Approximate values: calculated results with some random noise added.

If approximate r2SCAN is used for Hf$_{\mathrm{i}}$ migration in fluorite-type CaF$_2$ (+2 charge state, unpaired electrons: 2), the resulting 3D migration barrier is about 2.98 eV.
The approximate r2SCAN result for the diffusion activation energy Q of Co migration by the vacancy mechanism in Ni (Fm-3m, fcc, on Ni's site, paired with a vacancy of Ni) is about 2.8 eV.
Modelling a bilayer with PtTeSe on top of GaSe (remark: this method failed a lab check: barrier for holes) with approximate r2SCAN+rVV10 with HSE06 band edges, one finds that the valence band discontinuity ΔE$_v$ (positive if higher in GaSe) is -0.9 eV.
The approximate r2SCAN number for the metastable acceptor ionization energy (0/−) of a H$_{\mathrm{i}}$-H$_{\mathrm{i}}$ pair in m-HfO$_2$ is 4.8 eV.
Checked the approximate r2SCAN+rVV10 unrelaxed interfacial cleavage energy for a Nb$_2$CS$_2$ contact to single-layer MoSi$_2$N$_4$ and got about 0.39 J m-2.
For C in place of Ge or Si at the interface of Ge on Si0.25Ge0.75(001) (0.79×10¹⁴ per cm²) (remark: the alloy is an ordered stand-in), the approximate r2SCAN ΔE$_{seg}$ (bulk Ge → interface) is -0.08 eV.
[approximate HSE06] The metastable E$_c$ − ε(−/2−) for C on O's site next to Si on Hf's site in monoclinic HfO2 (P21/c) is 2.4 eV.
Q: What is the approximate HSE06 ε(2+/−) − E$_v$ for a N$_{\mathrm{O}}$-Ti$_{\mathrm{Hf}}$ pair in monoclinic HfO$_2$ (P2$_1$/c, No. 14)? A: about 1.61 eV.
For ruthenium containing dissolved bromine at 500 kelvin, the approximate r2SCAN GB segregation free energy is about -1.8 eV.
Approximate r2SCAN puts the upper bound on the 3D migration barrier for Si$_{\mathrm{i}}$ migration in orthorhombic YF$_3$ (neutral) at about 1.2 eV.
Going by approximate HSE06, the binding energy of the complex (neutral defects, isolated defects minus complex) for a Si$_{\mathrm{Hf}}$-V$_{\mathrm{O}}$ pair in hafnon (HfSiO$_4$) should be about 0.29 eV.
The binding energy of the complex (neutral defects, isolated defects minus complex) that approximate HSE06 assigns to an As$_{\mathrm{N}}$-Zn$_{\mathrm{Ga}}$ pair in wurtzite GaN (remark: As_N–Zn_Ga can rearrange into a lower defect) is 1.66 eV.
The approximate HSE06 + SOC data give the electron Schottky barrier shift Δφ$_{Bn}$ for the B-for-Ge substitution at site 2 in plane 1 of the a-Ti$_{0.50}$(Si,Ge)0.50-on-Si$_{0.5}$Ge$_{0.5}$ contact (coordination 3 Ti + 2 Ge + 1 Si, sample 2) as 0.10 eV.
Within approximate r2SCAN, the energy of segregation per defect for a (10-11) grain boundary in Ru with O in hole 2 and O in hole 3 and O for its tight atom, in a 4-fold cell comes to about -1.16 eV.
This section concerns the Si$_{0.5}$Ge$_{0.5}$/Ge(001) heterojunction with an interfacial Ge or Si atom replaced by P (1.55×10¹⁴ cm⁻²) (remark: the alloy is an ordered stand-in), whose E$_{seg}$ (relative to bulk Si$_{0.5}$Ge$_{0.5}$) in approximate r2SCAN is 0.02 eV.
Our approximate r2SCAN estimate of the 3D migration barrier for Ru$_{\mathrm{i}}$ migration in zinc-blende GaAs (neutral, unpaired electrons: 2) (remark: The search reached its limit of time before it had tried every likely hop, so a lower path is likelier than usual) is about 1.00 eV.
